- hexagonal MoN(11-20) on top of hexagonal Ta4AlC3(0001): ML-r2SCAN+rVV10 ΔΦ (MoN relative to Ta4AlC3) -0.79 eV
- ScGeSe3 (R-3): ML-r2SCAN+rVV10 and HSE06 electronic zero-frequency reflectivity R(0) 0.210
- BaRhSn (P4/nmm): ML-r2SCAN+rVV10 elastic modulus c33 30 GPa
- Ge11H17NO9Zn (P1): ML-r2SCAN+rVV10 dE_g/dP -109 meV/GPa
- Mn5(TeO3)4F2 (P2_1/c): ML-r2SCAN+U+rVV10 TCW -56 K
- InGa31O48 (R3): ML-r2SCAN bandgap (r2SCAN, SOC not included) 3.14 eV
- PdPt2Cu (R-3m): ML-r2SCAN ε2 at 1 eV excluding the intraband (Drude) term 43.6
- Mo2OF5 (P4/ncc): ML-r2SCAN+U vibrational free energy at 298 K 23 meV per atom
- Ca3F4Sc4 (Immm): ML-r2SCAN B 58 GPa
- RbZnYSe3 (Cmcm): ML-r2SCAN+rVV10 energy offset of the second conduction band from the first 0.17 eV
- trigonal HfSe2(0001) on top of rhombohedral RbErO2(10-14): ML-r2SCAN+rVV10 interface dipole barrier 1.23 eV
- Mn6Cr3Ni16P8 (I4/mmm): ML-r2SCAN unscreened free-carrier plasma energy ħω_p 2.25 eV
- CuAl2Mo3Se8 (R3m): ML-r2SCAN and PBEsol+U frequency of the strongest IR mode 305 cm^-1
- rhombohedral Sr3V2O8(0001) on cubic HfO2(110): ML-r2SCAN+rVV10 with HSE06 band edges band offset CBM(Sr3V2O8) − CBM(HfO2) -1.28 eV
- Mn2SiO4(CO3) (P-1): ML-r2SCAN shifted to the HSE06 gap Abbe value 10.1
- Pnma HfSi(001) on P-4m2 AlInAs2(001) [zincblende (100)]: ML-r2SCAN+rVV10 shortest distance across the interface 2.54 angstrom